| Compound | Symmetry | System | Method | Monoisotopic lattice thermal conductivity [W m-1 K-1] |
|---|---|---|---|---|
| Na2PdF6 | Pm, no. 6 | evaluated at temperature T = 300 K | ML-r2SCAN | 1.11 |